PaLa2 (Cmcm), (130) surface by ML-r2SCAN+rVV10 -> work function 3.2 eV